Machine-learning estimates, not calculations

| formula | functional | remark | result |
|---|---|---|---|
| orthorhombic Co₂Si (100)/rhombohedral LiPb (101̄1) | ML-predicted r2SCAN+rVV10 | - | work of interfacial separation 2.53 J/m² |
| tetragonal SnF₄ (001)/cubic LiCl (100) | ML-predicted r2SCAN+rVV10 | - | work of interfacial separation 0.14 J/m² |
| cubic RbGeI₃ (100)/cubic KZnF₃ (110) | ML-predicted r2SCAN+rVV10 | - | work of interfacial separation 0.31 J/m² |
| α-Pt₂Si (101)/tetragonal CdAs₂ (100) | ML-predicted r2SCAN+rVV10 | this method failed a lab check: work of separation | work of interfacial separation 1.41 J/m² |
| cubic Pd₁₃Te₃ (100)/tetragonal NiF₂ (110) | ML-predicted r2SCAN+rVV10 | this method failed a lab check: work of separation | work of interfacial separation 0.9 J/m² |
| tetragonal NbTe₄ (110)/cubic CdF₂ (110) | ML-predicted r2SCAN+rVV10 | this method failed a lab check: work of separation | work of interfacial separation 0.45 J/m² |
| cubic Co₂MnSi (110)/tetragonal ZnSnP₂ (110) | ML-predicted r2SCAN+rVV10 | this method failed a lab check: work of separation | work of interfacial separation 2.43 J/m² |
| P-43n Ag3PO4(110) on Fm-3m LiBr(100) | ML-predicted r2SCAN+rVV10 | - | work of interfacial separation 0.57 J/m² |
| tetragonal Hf₃Si₂ (110)/hexagonal MgB₂ (101̄1) | ML-predicted r2SCAN+rVV10 | - | work of interfacial separation 3.95 J/m² |
| orthorhombic InGaN₂ (110) [wurtzite (10-10)]/rhombohedral KErTe₂ (101̄1) | ML-predicted r2SCAN+rVV10 | - | work of interfacial separation 0.77 J/m² |
| monoclinic Ir₄Si₅ (100)/cubic BaF₂ (110) | ML-predicted r2SCAN+rVV10 | this method failed a lab check: work of separation | work of interfacial separation 0.59 J/m² |
| hexagonal Pd₂Ge (101̄0)/L10 NbIr (101) | ML-predicted r2SCAN+rVV10 | - | work of interfacial separation 3.5 J/m² |
| CrB-type TaB (001)/cubic Ir (110) | ML-predicted r2SCAN+rVV10 | - | work of interfacial separation 6.12 J/m² |
| cubic Fe (110)/hexagonal Ta₂AlC (0001) | ML-predicted r2SCAN+rVV10 | - | work of interfacial separation 5.31 J/m² |
| monoclinic PbTi₃O₇ (001)/monoclinic Ta₂O₅ (110) | ML-predicted r2SCAN+rVV10 | - | work of interfacial separation 1.45 J/m² |
| I-4 BAsO4(100) on Fm-3m SrTe(100) | ML-predicted r2SCAN+rVV10 | - | work of interfacial separation 0.43 J/m² |
| trigonal CaCd₂Sb₂ (0001)/trigonal SiO₂ (011̄1) | ML-predicted r2SCAN+rVV10 | - | work of interfacial separation 0.79 J/m² |
| orthorhombic As₂O₅ (100)/cubic BaO (100) | ML-predicted r2SCAN+rVV10 | - | work of interfacial separation 1.48 J/m² |
| hexagonal BaNiO₃ (112̄0)/orthorhombic BeSiN₂ (010) | ML-predicted r2SCAN+rVV10 | - | work of interfacial separation 1.66 J/m² |
| rhombohedral PdCoO₂ (0001)/face-centered cubic Ag (110) | ML-predicted r2SCAN+rVV10 | - | work of interfacial separation 2.87 J/m² |
| hexagonal Mg (0001)/cubic Na₂S (110) | ML-predicted r2SCAN+rVV10 | this method failed a lab check: work of separation | work of interfacial separation 0.53 J/m² |
| hexagonal Sc₅Si₃ (0001)/hexagonal MgB₂ (0001) | ML-predicted r2SCAN+rVV10 | - | work of interfacial separation 4.34 J/m² |
| tetragonal Hf₃Te₂ (001)/orthorhombic PtSi (100) | ML-predicted r2SCAN+rVV10 | - | work of interfacial separation 0.56 J/m² |
| cubic BAs (110)/orthorhombic Ca₃SiO (100) | ML-predicted r2SCAN+rVV10 | - | work of interfacial separation 1.09 J/m² |
| hexagonal LaZn₅ (101̄0)/tetragonal ZrH₂ (101) | ML-predicted r2SCAN+rVV10 | - | work of interfacial separation 1.93 J/m² |
| fluorite-structured CeO₂ (111)–Na (110) interface | ML-predicted r2SCAN+rVV10 | this method failed a lab check: a work of adhesion's change between two substrates | work of separation (WoS) 1.24 J/m² |
| hexagonal Tm (0001)/rhombohedral MoB₂ (101̄4) | ML-predicted r2SCAN+rVV10 | - | work of interfacial separation 3.81 J/m² |
| bcc Li (100)/monoclinic ZrS₃ (001) | ML-predicted r2SCAN+rVV10 | this method failed a lab check: work of separation | work of interfacial separation 2.11 J/m² |
| P21/c La2SiO5(100) on Fd-3m La2Hf2O7(110) | ML-predicted r2SCAN+rVV10 | - | work of interfacial separation 0.97 J/m² |
| hexagonal BaAg₅ (0001)/monoclinic TaSe₃ (101̄) | ML-predicted r2SCAN+rVV10 | - | work of interfacial separation 1.04 J/m² |
| rhombohedral RbLaSe₂ (101̄4)/layered antiperovskite Na₄OI₂ (001) | ML-predicted r2SCAN+rVV10 | - | work of interfacial separation 0.43 J/m² |
| cubic Laves phase NdPt₂ (100)/orthorhombic Ta₃S₂ (010) | ML-predicted r2SCAN+rVV10 | - | work of interfacial separation 1.5 J/m² |